{"compound": "Rb9Pd4Pt2O18", "space_group": "P63cm", "method": "ML-DFT-HSE06", "estimated band gap [eV]": 0.31}
{"compound": "B2GaAs3", "space_group": "Pmn21", "system": "(010) surface", "method": "an ML model of the study of adsorption in HSE06+D4 (starting from r²SCAN's structures)", "adsorption energy of H by HSE06+D4 [eV]": 0.14}
{"compound": "Zn2GaPS2", "space_group": "Cmc2_1", "system": "Cu dopant on a Zn site", "method": "ML-r²SCAN+rVV10 with HSE06 band edges", "remark": "further charges may be stable", "transition level above valence band (+1/0) [eV]": 0.19}
{"compound": "amorphous Nb63Si37 oxide", "method": "ML-r²SCAN with HSE06's shift", "remark": "a learned potential made the glass; this method failed a lab check", "estimated Tauc gap [eV]": 4.41}
{"compound": "Zr5Te6(11-20)/AgGaTe2(101) stack", "method": "ML-r²SCAN+rVV10", "remark": "this method failed a lab check", "work of separation [J/m²]": 1.03}
{"compound": "PdSAl2 (110)", "space_group": "Fm-3m", "method": "ML-RPBE", "adsorption energy of O by RPBE [eV]": -1.09}
{"compound": "Sr0.5Pb0.5Zr0.75Hf0.25O3/BaxSr1−xGeO3 (x = 0.5) on a (001) SrTiO3 substrate", "method": "an ML model of a dielectric-dependent hybrid+SOC", "remark": "this method failed a lab check", "electron barrier from the first layer into the second [eV]": -3.00}
{"compound": "cesium tetrafluorobromate", "space_group": "Immm", "method": "ML-DFT-r2SCAN", "energy of formation [eV/atom]": -1.72}
{"compound": "Ca6BeTeAs4", "space_group": "R-3", "method": "ML-HSE06+D3", "estimated band gap [eV]": 1.73}
{"compound": "YInSe3", "space_group": "Ama2", "method": "ML-r²SCAN+rVV10", "hole mass [m_e]": 0.81}
{"compound": "Ca2TeSe", "space_group": "R-3m", "system": "(0001) surface, from the bulk band edges", "method": "ML-DFT-HSE06", "ionization energy [eV]": 5.92}
{"compound": "KCuZrTe3 (10-10)", "space_group": "P321", "method": "ML-DFT-r2SCAN", "surface energy [J/m2]": 0.26}